Si$_{17.8}$Ta$_{10.3}$Al$_{4.2}$O$_{67.7}$ glass by ML-r2SCAN (remark: a learned potential made the glass) → formation energy -2.94 eV/atom
germanium-antimony-tellurium-selenium glass (24 at.% Ge, 25 at.% Sb, 10 at.% Te and 41 at.% Se) by ML-r2SCAN+D3 (remark: a learned potential made the glass) → formation energy -0.08 eV/atom
germanium-arsenic-antimony-selenium glass (14 at.% Ge, 20 at.% As, 29 at.% Sb and 37 at.% Se) by ML-r2SCAN+D3 (remark: a learned potential made the glass) → formation energy -0.05 eV/atom
Al$_{20}$Si$_{19.3}$O$_{44.9}$N$_{15.8}$ glass by ML-r2SCAN (remark: a learned potential made the glass) → formation energy -2.46 eV/atom
amorphous Ge26As23Ga22S29 by ML-r2SCAN+D3 (remark: a learned potential made the glass) → formation energy -0.26 eV/atom
amorphous As23Ga20Se57 by ML-r2SCAN+D3 (remark: a learned potential made the glass) → formation energy -0.29 eV/atom
amorphous Si77Y13Al10 oxynitride with 8% N by ML-r2SCAN (remark: a learned potential made the glass) → formation energy -2.86 eV/atom
Si$_{32.9}$Ti$_{1.7}$O$_{57.5}$N$_{7.8}$ glass by ML-r2SCAN (remark: a learned potential made the glass) → formation energy -2.65 eV/atom
arsenic-antimony-tellurium-sulfur glass (12 at.% As, 14 at.% Sb, 33 at.% Te and 41 at.% S) by ML-r2SCAN+D3 (remark: a learned potential made the glass) → formation energy -0.02 eV/atom
silicon-tellurium-selenium glass (16 at.% Si, 10 at.% Te and 74 at.% Se) by ML-r2SCAN+D3 (remark: a learned potential made the glass) → formation energy -0.15 eV/atom
Al$_{19}$Sc$_{14}$Si$_{5.8}$O$_{61.2}$ glass by ML-r2SCAN (remark: a learned potential made the glass) → formation energy -3.29 eV/atom
amorphous Ga82Y12La6 oxide by ML-r2SCAN (remark: a learned potential made the glass) → formation energy -2.50 eV/atom
Si$_{25.7}$Ti$_{5.8}$Sr$_{2.7}$O$_{65.8}$ glass by ML-r2SCAN (remark: a learned potential made the glass) → formation energy -2.99 eV/atom
amorphous Al58Si42 oxynitride with 22% N by ML-r2SCAN (remark: a learned potential made the glass) → formation energy -2.56 eV/atom
gallium-germanium-arsenic-tellurium glass (12 at.% Ga, 13 at.% Ge, 33 at.% As and 42 at.% Te) by ML-r2SCAN+D3 (remark: a learned potential made the glass) → formation energy -0.01 eV/atom
Si$_{17.1}$Ta$_{15.2}$O$_{58.9}$N$_{8.8}$ glass by ML-r2SCAN (remark: a learned potential made the glass) → formation energy -2.63 eV/atom
Si$_{18.2}$Al$_{13.8}$Y$_{4.4}$O$_{63.6}$ glass by ML-r2SCAN (remark: a learned potential made the glass) → formation energy -3.09 eV/atom
arsenic-antimony-tellurium-selenium glass (11 at.% As, 20 at.% Sb, 65 at.% Te and 4 at.% Se) by ML-r2SCAN+D3 (remark: a learned potential made the glass) → formation energy 0.04 eV/atom
Si$_{27.2}$Sc$_{12.2}$O$_{36.4}$N$_{24.2}$ glass by ML-r2SCAN (remark: a learned potential made the glass) → formation energy -2.33 eV/atom
germanium-arsenic-antimony-tellurium glass (25 at.% Ge, 13 at.% As, 12 at.% Sb and 50 at.% Te) by ML-r2SCAN+D3 (remark: a learned potential made the glass) → formation energy 0.06 eV/atom
arsenic-antimony-selenium glass (26 at.% As, 17 at.% Sb and 57 at.% Se) by ML-r2SCAN+D3 (remark: a learned potential made the glass) → formation energy -0.08 eV/atom
yttrium-arsenic-antimony-selenium glass (14 at.% Y, 13 at.% As, 32 at.% Sb and 41 at.% Se) by ML-r2SCAN+D3 (remark: a learned potential made the glass) → formation energy -0.49 eV/atom
amorphous Ge18Ga20Te5Se57 by ML-r2SCAN+D3 (remark: a learned potential made the glass) → formation energy -0.36 eV/atom
amorphous Si21S79 by ML-r2SCAN+D3 (remark: a learned potential made the glass) → formation energy -0.38 eV/atom
gallium-germanium-antimony-sulfur glass (15 at.% Ga, 21 at.% Ge, 17 at.% Sb and 47 at.% S) by ML-r2SCAN+D3 (remark: a learned potential made the glass) → formation energy -0.29 eV/atom
Al$_{27.6}$Ta$_{11.3}$O$_{44}$N$_{17.1}$ glass by ML-r2SCAN (remark: a learned potential made the glass) → formation energy -2.46 eV/atom
germanium-arsenic-tellurium-selenium glass (16 at.% Ge, 19 at.% As, 17 at.% Te and 48 at.% Se) by ML-r2SCAN+D3 (remark: a learned potential made the glass) → formation energy -0.05 eV/atom
amorphous Y43As42Al15 oxynitride with 14% N by ML-r2SCAN (remark: a learned potential made the glass) → formation energy -2.71 eV/atom
amorphous As53Ge15Se27Te5 by ML-r2SCAN+D3 (remark: a learned potential made the glass) → formation energy 0.03 eV/atom
Si$_{28.7}$Y$_{6.7}$O$_{58.8}$N$_{5.8}$ glass by ML-r2SCAN (remark: a learned potential made the glass) → formation energy -2.86 eV/atom
silicon-arsenic-tellurium-selenium glass (5 at.% Si, 9 at.% As, 10 at.% Te and 76 at.% Se) by ML-r2SCAN+D3 (remark: a learned potential made the glass) → formation energy 0.00 eV/atom
Si$_{25.2}$Al$_{7.7}$La$_{2.1}$O$_{65}$ glass by ML-r2SCAN (remark: a learned potential made the glass) → formation energy -3.00 eV/atom